A fitted model's guesses for materials that may not exist

When Li2S (space group Pnma) is calculated with ML-r2SCAN meta-GGA (remark: without LO-TO splitting), the top optical phonon is 453 cm⁻¹.